Approximate values from a learned model

ML-r²SCAN run on Ni2Ge [P63/mmc, hexagonal] finished: Poisson's ratio (μ) = 0.384
ML-r²SCAN run on Ca3Pt4Pb4 [Immm, orthorhombic] finished: Poisson's ratio (μ) = 0.412